Estimates for ideal, clean interfaces

Nb₃Te(110) on top of Ti(0001) / ML-r2SCAN+rVV10 / work of separation per unit area 4.6 J m-2
Ta(110) on an anti-anatase-type Mo₂N(101) substrate / ML-r2SCAN+rVV10 (remark: this method has passed no lab check, and failed one on pairs that react) / interface separation energy 4.9 J m-2
HfH₂(101) on top of AlB₂(10-11) / ML-r2SCAN+rVV10 / work of separation per unit area 2.9 J m-2
LiZn(111) on top of Hf₃Al₃C₅(0001) / ML-r2SCAN+rVV10 / work of separation per unit area 1.8 J m-2
Cu₂ZnSiS₄(010) on top of As₂Te₃(001) / ML-r2SCAN+rVV10 / work of separation per unit area 0.3 J m-2
ZrTe₃(001) on top of AuSn(10-10) / ML-r2SCAN+rVV10 / work of separation per unit area 0.6 J m-2
fcc Co(111) on top of ZnPdF₆(12-32) / ML-r2SCAN+rVV10 (remark: this method failed a lab check: work of separation) / work of separation per unit area 2.2 J m-2
Ta₃Al₂C(100) on top of CsO(011) / ML-r2SCAN+rVV10 (remark: this method failed a lab check: work of separation) / work of separation per unit area 1 J m-2
Nb₅Se₄(110) on top of Nb₄O₅(100) / ML-r2SCAN+rVV10 / work of separation per unit area 2 J m-2
Pnma MoGe2(001) on P3121 IrGe4(0001) / ML-r2SCAN+rVV10 / work of separation per unit area 3 J m-2
Pd₃S(001) on top of MoP(10-10) / ML-r2SCAN+rVV10 / work of separation per unit area 2.5 J m-2
CuAu(001) on top of AgInSe₂(110) / ML-r2SCAN+rVV10 (remark: this method failed a lab check: work of separation) / work of separation per unit area 1.7 J m-2
P63/mmc Sm(0001) on Fd-3m LaRu2(111) / ML-r2SCAN+rVV10 / work of separation per unit area 2.5 J m-2
W₅Si₃(110) on top of LaPt₂(110) / ML-r2SCAN+rVV10 / work of separation per unit area 3.4 J m-2
Fe(110) on top of Te(10-10) / ML-r2SCAN+rVV10 (remark: this method failed a lab check: work of separation) / work of separation per unit area 2.3 J m-2
I41md TaAs(103) on P41212 SiO2(100) / ML-r2SCAN+rVV10 (remark: this method failed a lab check: work of separation) / work of separation per unit area 1.5 J m-2